## Hf5SrGe3H9 (space group P-3m1)
ML-DFT (r2SCAN) results
bulk elastic modulus: 107 GPa

## Rb3NbO4 (space group Imm2)
ML-r2SCAN+rVV10 results
bulk elastic modulus: 30.7 GPa

## Bi2CsSi2Te2 (space group P-3m1), (01-12) facet
ML-DFT (r2SCAN) results
work function Φ: 3.86 eV

## MgSe(100)/TiO2(110) (P42/mnm)
ML-r2SCAN+rVV10 results
remark: this method failed a lab check
work of separation W_sep: 0.55 J/m^2

## C8H22I6N2Sn (space group P21/c)
ML-r2SCAN+rVV10 results
formation energy from the elements: -0.26 eV atom⁻¹

## Er5Si3 contact on β-Ga2O3(001)
ML-r2SCAN with HSE06 band edges results
remark: this method failed a lab check; 4f levels left out
n-SBH: -0.12 eV

## FeRh2Pt5 (space group Fmmm), (001) surface
ML-DFT (r2SCAN) results
work function Φ: 5.22 eV

## HfTi4Nb5Al2Co4 (space group I-4m2)
ML-DFT (r2SCAN) results
intraband plasma frequency: 2.27 eV

## largely disordered TiPt on amorphous HfO2
ML-DFT (r2SCAN) results
remark: a learned potential made the glass
work per unit area to separate the interface without relaxation: 3.92 J/m^2

## Sn9PbO20 (space group R3)
ML-DFT (r2SCAN) results
r2SCAN electronic dielectric constant: 4.55

## Be2BO3Cl (space group P63/m), neutral missing O atom (v_O), O-rich
ML-DFT (r2SCAN) results
E_form: 6.99 eV

## Zr (space group P63/mmc), dilute Si impurity
ML-DFT (r2SCAN) results
heat of solution with respect to the pure elemental solute: -0.98 eV

## InRh2Ba2 (space group C2/c), (11-1) facet
ML-r2SCAN+rVV10 results
surface formation energy: 0.79 J/m^2

## Rb2Li2Tl2InGaSe8 (space group P1)
ML-r2SCAN+rVV10 results
G: 10.4 GPa

## ErH2 contact on Si(100), with C segregation
ML-r2SCAN with HSE06 band edges results
remark: this method failed a lab check; 4f levels left out
n-SBH: 0.12 eV

## Sn2TaFe3Ba3O14 (space group P321)
ML-hybrid DFT (HSE06) results
ε_inf: 3.76